Estimated by a model fitted to DFT

* R-3m RbLaO2(10-14) on Fd-3m MgIn2S4(100): ML-r²SCAN+rVV10 ideal work of separation (W_sep) 0.8 J m⁻²
* Ti₅Si₃(0001)/TbMg(100): ML-r²SCAN+rVV10 ideal work of separation (W_sep) 2.7 J m⁻²
* Ta₂N(101̄0)/CaMg₂Bi₂(0001): ML-r²SCAN+rVV10 (remark: this method failed a lab check: work of separation) ideal work of separation (W_sep) 2 J m⁻²
* Pm-3m CsCl(110) on I-4 ZnGa2Te4(100): ML-r²SCAN+rVV10 ideal work of separation (W_sep) 0.2 J m⁻²
* Ru(0001)/IrGe(001): ML-r²SCAN+rVV10 ideal work of separation (W_sep) 3.8 J m⁻²
* Al(100)/AuSn₄(001): ML-r²SCAN+rVV10 ideal work of separation (W_sep) 1.2 J m⁻²
* Ti₂GaN(0001)/TiAl(001): ML-r²SCAN+rVV10 ideal work of separation (W_sep) 4.5 J m⁻²
* P6/mmm SrPd5(10-10) on Cmcm SrSn(010): ML-r²SCAN+rVV10 ideal work of separation (W_sep) 2.3 J m⁻²
* Nb₄O₅(100)/Ti₃InN(110): ML-r²SCAN+rVV10 ideal work of separation (W_sep) 3.7 J m⁻²
* Sc(0001) on an YSi(111) substrate: ML-r²SCAN+rVV10 (remark: this method has passed no lab check, and failed one on pairs that react) separation work 2.5 J m⁻²
* Sb₂S₃(100)/Au₂O₃(110): ML-r²SCAN+rVV10 ideal work of separation (W_sep) 1.4 J m⁻²
* TiIr₃(111)/SrF₂(111): ML-r²SCAN+rVV10 (remark: this method failed a lab check: work of separation) ideal work of separation (W_sep) 0.7 J m⁻²